Estimates for ideal, clean interfaces

CaTe(100) [Fm-3m] with a Cd(0001) [P6$_3$/mmc] overlayer
functional: ML-predicted r2SCAN+rVV10
remark: this method failed a lab check: work of separation
interface separation energy: 0.49 J/m2

Ti$_3$InN(111) [Pm-3m] with a PtAl(111) [P2$_1$3] overlayer
functional: ML-predicted r2SCAN+rVV10
interface separation energy: 3.8 J/m2

PbS(111) [Fm-3m] with a SrSiO$_3$(10-1) [C2/c] overlayer
functional: ML-predicted r2SCAN+rVV10
interface separation energy: 0.43 J/m2

Immm LiC(101) on P21/c Ba2Bi2O5(100)
functional: ML-predicted r2SCAN+rVV10
interface separation energy: 0.48 J/m2

La$_2$O$_3$(0001) [P-3m1] with a SrTe(100) [Fm-3m] overlayer
functional: ML-predicted r2SCAN+rVV10
interface separation energy: 0.74 J/m2

BaF$_2$(111) [Fm-3m] with a HfZrO$_4$(001) [P-1] [baddeleyite (001)] overlayer
functional: ML-predicted r2SCAN+rVV10
interface separation energy: 1.45 J/m2

P63/mmc Re(0001) on P63/mcm Hf5Si3(0001)
functional: ML-predicted r2SCAN+rVV10
interface separation energy: 4.29 J/m2

MoO$_2$(100) [P4$_2$/mnm] with a Mo$_5$Ge$_3$(101) [I4/mcm] overlayer
functional: ML-predicted r2SCAN+rVV10
interface separation energy: 2.36 J/m2

Fm-3m TiN(100) on R-3m TlBiS2(10-11)
functional: ML-predicted r2SCAN+rVV10
remark: this method failed a lab check: work of separation
interface separation energy: 0.57 J/m2

Sn(100) [I4$_1$/amd] with a TiW(110) [Fd-3m] [bcc (110)] overlayer
functional: ML-predicted r2SCAN+rVV10
interface separation energy: 3 J/m2

BaGeO$_3$(001) [P2$_1$2$_1$2$_1$] with a SrNb$_2$O$_6$(101) [P2$_1$/c] overlayer
functional: ML-predicted r2SCAN+rVV10
interface separation energy: 0.9 J/m2

Fm-3m PbSe(100) on R-3m RbTbSe2(0001)
functional: ML-predicted r2SCAN+rVV10
interface separation energy: 0.24 J/m2

TaN(10-10) [P-62m] with a SrMg(111) [Pm-3m] overlayer
functional: ML-predicted r2SCAN+rVV10
interface separation energy: 3.29 J/m2

Li(110) [Im-3m] with a Mg(10-10) [P6$_3$/mmc] overlayer
functional: ML-predicted r2SCAN+rVV10
interface separation energy: 1.19 J/m2

Nb(111) [Im-3m] with a WSi$_2$(001) [I4/mmm] overlayer
functional: ML-predicted r2SCAN+rVV10
interface separation energy: 4.76 J/m2

HfTe$_3$(001) [P2$_1$/m] with an YNi$_2$(110) [Fd-3m] overlayer
functional: ML-predicted r2SCAN+rVV10
interface separation energy: 2.07 J/m2

Im-3m Li(100) on Pm-3n V3Si(100)
functional: ML-predicted r2SCAN+rVV10
interface separation energy: 2.1 J/m2

RuO$_2$(110) [P4$_2$/mnm] with a ZrNi$_3$(10-11) [P6$_3$/mmc] overlayer
functional: ML-predicted r2SCAN+rVV10
interface separation energy: 4.14 J/m2

Ta$_2$GaC(0001) [P6$_3$/mmc] with an In(101) [I4/mmm] overlayer
functional: ML-predicted r2SCAN+rVV10
interface separation energy: 3.21 J/m2

Ta$_4$N$_5$(100) [I4/m] with a ThRh$_3$(100) [Pm-3m] overlayer
functional: ML-predicted r2SCAN+rVV10
interface separation energy: 3.99 J/m2

Fe$_3$O$_4$(100) [Fd-3m] with a Cu$_3$Au(100) [Pm-3m] overlayer
functional: ML-predicted r2SCAN+rVV10
interface separation energy: 1.72 J/m2

CaZnF$_4$(001) [I4$_1$/a] with a Ba$_3$GeO(010) [Pnma] overlayer
functional: ML-predicted r2SCAN+rVV10
interface separation energy: 1.03 J/m2

Nb(110)/TiSi$_2$(010) (C49 structure)
functional: ML-predicted r2SCAN+rVV10
remark: this method has passed no lab check, and failed one on pairs that react
work of interfacial separation per unit area: 4.03 J/m2

ZrTe(11-20) [P-6m2] with a NbP(101) [I4$_1$md] overlayer
functional: ML-predicted r2SCAN+rVV10
interface separation energy: 2.27 J/m2